# Predictions of a model fitted to DFT for materials that may not exist (not first-principles results)

Mg3GaSn2 (space group F-43m) by ML-r2SCAN => estimated Eg 0.00 eV
CsCuHfTe3 (space group Cmcm) by ML-r2SCAN => estimated Eg 0.05 eV